Estimates, from a fitted model

# ML-estimated bandgap [eV]; ML-estimated heat of formation [eV/atom]; ML-estimated characteristic Debye temperature [K]; ML-estimated coefficient of thermal conductivity [W/(cm K)]
Rb4SiO4 = 4.5 -2.29 230 0.008
YNb2.63Ta0.37S6 = 0.73 -1.56 380 0.035
Ba2CaN5Y3 = 1.9 -1.37 340 0.020
K1.99Cs0.01PdC2 = 2.6 -0.04 230 0.031
K2Sn2S5 = 2.3 -0.90 210 0.013
NaBaAsS4 (Pnma) = 2.8 -1.16 210 0.011
K6.65Na0.35AgW4O16 = 3.8 -2.18 250 0.011
Ba2TmSbSe5 = 1.8 -1.68 200 0.0055
BaLa2Ti3Se10 = 0.44 -1.67 230 0.0044
BaSr2As2 = 1.6 -1.28 200 0.019
Li4.66Fe0.34TeO6 = 2.9 -1.97 560 0.029
Cs1.88F6K0.12NaV = 3.3 -3.20 280 0.013
B0.07Ga0.93As = 1.4 -0.37 350 0.11
GaAs0.8Bi0.2 = 0.50 -0.31 290 0.063
Nd0.25Pr0.75P5 = 0.71 -0.67 340 0.024
Sr2GdNbO6 = 4.0 -3.37 430 0.022
Mg1.41Zn1.59N2 = 2.0 -0.54 550 0.070
Sr2MgSb2 = 1.2 -1.03 230 0.011
Rb2HgI4 (#4) = 2.9 -1.14 86 0.0039
Na2Cd0.98Zn0.02Ge2S6 = 2.8 -0.81 230 0.012
P2MoS5 = 1.8 -0.46 240 0.056
Al0.03In0.97S = 1.9 -0.71 210 0.027
Cu0.4Ag0.6TaN2 = 1.6 -0.60 320 0.055
LiMoF4 = 4.3 -2.83 380 0.025
Y3CrH9Cl3 = 2.3 -1.00 350 0.021
BaSeF = 2.1 -2.90 230 0.015
Sr2Rh0.8Ti3.2O9F2 = 2.6 -3.17 470 0.017
Na2Ge2O5 = 4.9 -2.05 410 0.038
KAg2EuS3 = 1.4 -1.14 190 0.008
CsHg4Cr5Se12 = 0.79 -0.60 180 0.0073
Ba3Tm0.05Er1.95P4S16 (#60) = 3.3 -1.37 240 0.009
SrRuSeO6 = 1.3 -1.61 380 0.040